Estimated by a model fitted to DFT

Crystal & Space group & System & Theory & Migration barrier [eV] \\
\hline
zinc-blende BN & #216 & interstitial Cr ($\mathrm{Cr_{i}}$) diffusion, charge state 0 & surrogate r2SCAN & 2.23 \\